* SmAsTe in Pnma, #62: ML-r²SCAN+rVV10 VB1–VB2 splitting 0.000 eV